Estimated by a model fitted to DFT

With estimated HSE06, we obtain for a single Ta atom replacing Al adjacent to one Cl atom in an interstitial position in α-Al2O3 in R-3c (remark: shallow levels aren't counted) a thermodynamic -1/-2 level above the valence band of 7.71 eV. With ML-predicted HSE06, we obtain for a Si atom occupying an O site next to a H atom at an interstitial site in monoclinic HfO2 (remark: shallow levels aren't counted) a +1/-1 ionization level above the VBM of 3.16 eV. Calculations on P on Si's site next to Pd on C's site in 4H-SiC with surrogate HSE06 (remark: shallow levels aren't counted) yield a ε(+2/+1) above the valence band maximum of 0.56 eV. Calculations on the Ge_Si-Re_Si complex in α-quartz SiO2 with ML-predicted HSE06 (remark: shallow levels aren't counted) yield a position of the +1/0 level above the VBM of 4.22 eV. Calculations on a complex of substitutional carbon on the zirconium sublattice and yttrium substituting for zirconium in monoclinic ZrO2 in P21/c with ML-predicted HSE06 (remark: shallow levels aren't counted) yield a (-3/-5) level measured from the valence band maximum of 4.97 eV.